Surrogate-model predictions

Ca₃AsN(100) covered by As(0001)
functional: ML-estimated r2SCAN+rVV10
remark: this method failed a lab check: work of separation
work of separation: 0.7 J/m^2

B₆As(101̄1) covered by bcc W(110)
functional: ML-estimated r2SCAN+rVV10
remark: this method failed a lab check: work of separation
work of separation: 4.2 J/m^2

RbCl(110) covered by LiB₃O₅(100)
functional: ML-estimated r2SCAN+rVV10
work of separation: 0.5 J/m^2

I4/mmm MoSi2(101) on P4/mmm TaRu(111)
functional: ML-estimated r2SCAN+rVV10
work of separation: 4.5 J/m^2